Machine-learning estimates, not calculations

{"compound": "CuSbS₂(001) with a CuSe₂(101) overlayer", "method": "ML-estimated r2SCAN+rVV10", "remark": "this method failed a lab check: work of separation", "work per unit area to separate the interface into two free surfaces [J/m^2]": 0.46}
{"compound": "NiAs(101̄1) with a V₈N(100) overlayer", "method": "ML-estimated r2SCAN+rVV10", "work per unit area to separate the interface into two free surfaces [J/m^2]": 4.29}
{"compound": "ε-GaSe(0001) with a BaHBr(001) overlayer", "method": "ML-estimated r2SCAN+rVV10", "work per unit area to separate the interface into two free surfaces [J/m^2]": 0.21}
{"compound": "P6/mmm ZrB2(10-11) on P-3m1 Ti2O(01-11)", "method": "ML-estimated r2SCAN+rVV10", "work per unit area to separate the interface into two free surfaces [J/m^2]": 3.26}
{"compound": "MoP(0001) with a V₃Ge(100) overlayer", "method": "ML-estimated r2SCAN+rVV10", "work per unit area to separate the interface into two free surfaces [J/m^2]": 4.83}
{"compound": "P63/mmc Dy(0001) on Fm-3m HfO2(111)", "method": "ML-estimated r2SCAN+rVV10", "remark": "this method failed a lab check: work of separation", "work per unit area to separate the interface into two free surfaces [J/m^2]": 2.1}
{"compound": "CuInO₂(011̄2) with a Ru₂B₃(101̄2) overlayer", "method": "ML-estimated r2SCAN+rVV10", "remark": "this method failed a lab check: work of separation", "work per unit area to separate the interface into two free surfaces [J/m^2]": 1.77}
{"compound": "MgSb₂O₆(001) with a CuAu(001) overlayer", "method": "ML-estimated r2SCAN+rVV10", "remark": "this method failed a lab check: work of separation", "work per unit area to separate the interface into two free surfaces [J/m^2]": 2.6}